AlInZnTe$_2$S$_2$ [P1, #1] by ML-r²SCAN+rVV10 and r²SCAN -> largest longitudinal d 4.2 pC/N
BiInNi$_2$Ti$_2$ [I-42d, #122] by ML-r2SCAN -> largest longitudinal d 6.6 pC/N
ZnBeS$_2$ [Pmn2$_1$, #31] by ML-r2SCAN -> largest longitudinal d 0.9 pC/N
NiAlLuY$_2$S$_7$ [P6$_3$, #173] by ML-r²SCAN and HSE06 -> largest longitudinal d 7.2 pC/N
CsSn$_3$O$_{19}$P$_5$ [Cm, #8] by ML-r2SCAN -> largest longitudinal d 2.3 pC/N
AlHgLiH$_6$ [P321, #150] by ML-r2SCAN -> largest longitudinal d 1.7 pC/N
Ga$_2$CdSiAs$_4$ [I-42m, #121] by ML-r2SCAN -> largest longitudinal d 1.1 pC/N
TaFeSeGa [F-43m, #216] by ML-r2SCAN -> largest longitudinal d 4.3 pC/N
CrTlOBr$_4$ [C2, #5] by ML-r²SCAN+rVV10 and r²SCAN -> largest longitudinal d 3.5 pC/N
Ni3TeSe6 [R3] by ML-r²SCAN+U and HSE06 -> largest longitudinal d 4.7 pC/N
MgSrO$_2$ [Pmn2$_1$, #31] by ML-r2SCAN -> largest longitudinal d 13.1 pC/N
CuLi$_4$Ba$_2$P$_3$ [Pc, #7] by ML-r2SCAN -> largest longitudinal d 4.2 pC/N
Ag$_2$SrGeS$_4$ [I222, #23] by ML-r2SCAN -> largest longitudinal d 2.4 pC/N
ZnCdO$_2$ [Pmn2$_1$, #31] by ML-r2SCAN -> largest longitudinal d 15.8 pC/N
LiGdTi2O6 [Pmc21] by ML-r2SCAN -> largest longitudinal d 30.6 pC/N
Y$_4$Ra$_3$O$_9$ [R32, #155] by ML-r2SCAN -> largest longitudinal d 0.7 pC/N
GaSi$_3$C$_3$N [Pm, #6] by ML-r2SCAN -> largest longitudinal d 1.2 pC/N
AgCd2AlTe4 [I-4] by ML-r2SCAN -> largest longitudinal d 2.7 pC/N
Al$_2$Ag$_2$SeS$_3$ [C2, #5] by ML-r²SCAN+rVV10 and r²SCAN -> largest longitudinal d 7.0 pC/N
Be$_2$K$_2$Si$_2$S$_7$ [Pnn2, #34] by ML-r2SCAN -> largest longitudinal d 3.1 pC/N
GaCuTeSe [I2$_1$2$_1$2$_1$, #24] by ML-r2SCAN -> largest longitudinal d 0.7 pC/N
HfNiO$_3$ [R3c, #161] by ML-r²SCAN+U and HSE06 -> largest longitudinal d 5.2 pC/N
GaZnLa$_3$Se$_7$ [P6$_3$, #173] by ML-r2SCAN -> largest longitudinal d 41.3 pC/N
BeInAlTe2Se2 [P1] by ML-r²SCAN+rVV10 and r²SCAN -> largest longitudinal d 2.9 pC/N